# Learned estimates of DFT results (not calculations)

[ML-DD-RSH-CAM with spin-orbit coupling] C10H14FN5O5 [P21]: predicted band gap = 7.30 eV
[ML-HSE06] monoclinic Sc2Pt2O7 [P2/m]: predicted band gap = 2.92 eV
[ML-HSEsol] hexagonal RbAsCl3 [P63/mmc]: predicted band gap = 1.11 eV
[ML-HSE06] Ta20Si3Sn2Sb10 [I4/mcm]: predicted band gap = 0.00 eV
[ML-HSE06] tetragonal NdAl5Zn5SiPt2 [P4/mmm] (remark: 4f levels left out): predicted band gap = 0.00 eV
[ML-HSE06] trigonal PtSrKI6O18 [P-3]: predicted band gap = 2.33 eV
[ML-HSE06] C14H8ClCuSi4 [P2/c]: predicted band gap = 2.92 eV
[ML-HSE06] trigonal TiCdBi4PbBaSi12O36 [P3]: predicted band gap = 3.06 eV
[ML-HSEsol] monoclinic MgCs2Te3 [C2/m]: predicted band gap = 1.81 eV
[ML-HSE06+D3] monoclinic CoAl3Ge3Te4Se [C2/m]: predicted band gap = 0.99 eV
[ML-HSE06] monoclinic niobium oxyphosphate [P21/c]: predicted band gap = 4.48 eV
[ML-GW (G₀W₀@r2SCAN)] tetragonal VTa2Mg2P3O16 [P4/mmm]: predicted band gap = 2.58 eV
[ML-HSE06] BaIr4O9 [C2]: predicted band gap = 0.26 eV
[ML-HSE06] Ge2TaO6 [P-31m]: predicted band gap = 0.54 eV
[ML-HSE06] triclinic WNa4O5 [P-1]: predicted band gap = 5.08 eV
[ML-GW (G₀W₀@HSE06)] tetragonal SnZnAg2Te4 [I-42d]: predicted band gap = 0.78 eV
[ML-HSE06] monoclinic Pd2Tl9Np3CaF27 [P2]: predicted band gap = 2.87 eV
[ML-HSE06] tetragonal NiCa2O3Br [P4/nmm]: predicted band gap = 0.00 eV
[ML-DD-r2SCANH with spin-orbit coupling] rhombohedral Hg4AlMgNaTe7 [R3]: predicted band gap = 1.19 eV
[ML-HSE06] monoclinic Mn3Ca2F10 [P2/m]: predicted band gap = 5.26 eV
[ML-HSE06] Rb3Li2ScF8 [P-3m1]: predicted band gap = 8.76 eV
[ML-GW (G₀W₀@HSE06)] monoclinic CdSmCsSe3 [C2/c] (remark: 4f levels left out): predicted band gap = 3.80 eV
[ML-HSE06] monoclinic CaLi2Na3H7 [P2]: predicted band gap = 4.50 eV
[ML-HSE06 with spin-orbit coupling] orthorhombic As2Se2 [Pbam]: predicted band gap = 0.84 eV
[ML-HSE06+D3] W4Sb3Ti3Se8 [P3]: predicted band gap = 0.23 eV
[ML-HSE06] tetragonal Rb6Se2O9 [P41212]: predicted band gap = 3.85 eV
[ML-HSE06] monoclinic Y2BiTl3Te6 [C2/m]: predicted band gap = 0.92 eV
[ML-HSE06] tetragonal Mn2Bi2Gd4O4Te [I4/mmm]: predicted band gap = 0.83 eV
[ML-HSE06] monoclinic Tm3O4F [C2/c] (remark: 4f levels left out): predicted band gap = 5.95 eV
[ML-HSE06] Nb14Sn3Bi2 [P4mm]: predicted band gap = 0.00 eV
[ML-HSE06+D3] monoclinic Mo17OsS36 [Cm]: predicted band gap = 0.72 eV
[ML-HSE06] tetragonal InNi2Hf2Sb [I-42d]: predicted band gap = 0.47 eV